Crystal, Symmetry, Case, Functional, Remark, Result
non-crystalline 26.6Ta₂O₅-38SiO₂-26.6HfO₂-8.9TiO₂ (mol%), -, -, ML-r2SCAN with HSE06's shift, a learned potential made the glass; this method failed a lab check, predicted optical band gap E_g from the Tauc plot 4.73 eV
TiPdAg, Cmcm, (130) surface, ML-DFT-r2SCAN, -, ΔE_ads(CO) at the r²SCAN level -1.84 eV
Li₂SiS₃, "Cmc2₁, #36", "Liᵢ diffusion, ion charge: 1, path: the easiest", ML-r2SCAN on a learned potential's paths, -, migration barrier E_m 0.30 eV
LaAl0.25Sc0.75O3/SrSnO3 on KTaO3(001), -, -, an ML model of a dielectric-dependent hybrid + SOC, this method failed a lab check, valence band step from SrSnO₃ to LaAl₀.₂₅Sc₀.₇₅O₃ 0.74 eV
Sb₂GeSe₄, "C2/m, #12", Pt replacing Se, ML-r2SCAN+rVV10 with HSE06 band edges, further charges may be stable, E(0/+) - E_VBM 0.12 eV
Pd, Fm-3m, dilute Zn solute, ML-DFT-r2SCAN, -, solution energy relative to the elemental solute -1.49 eV
Al₅Cu₅Sc₂(130), "Pmmm, #47", -, ML-DFT-r2SCAN, -, vacuum work function 4.19 eV
Ta(110) on B-ended MoB2(0001) (rhombohedral MoB2 structure), -, -, ML-r2SCAN+rVV10, this method failed a lab check, separation work 5.86 J m⁻²
amorphous Co59Si41 oxide, -, -, ML-r2SCAN with HSE06's shift, a learned potential made the glass; this method failed a lab check, predicted optical band gap E_g from the Tauc plot 4.15 eV
"In₀.₃₇₅Al₀.₆₂₅P₀.₉₃₇₅Sb₀.₀₆₂₅/Al₀.₃₇₅Ga₀.₆₂₅As₀.₇₅Sb₀.₂₅ heterostructure, (001) orientation, at the in-plane lattice constant of GaAs", -, -, ML-HSE06 + SOC, this method failed a lab check, valence band step from Al₀.₃₇₅Ga₀.₆₂₅As₀.₇₅Sb₀.₂₅ to In₀.₃₇₅Al₀.₆₂₅P₀.₉₃₇₅Sb₀.₀₆₂₅ -0.77 eV
Li2GeS3, P61, -, ML-r2SCAN+rVV10, -, mean linear CTE at 300 K 13.9 ×10⁻⁶ K⁻¹
Co₁₆Fe₄Zn₃Zr₆Nd₂, "Fm-3m, #225", -, ML-DFT-PBEsol, -, bulk modulus K 166 GPa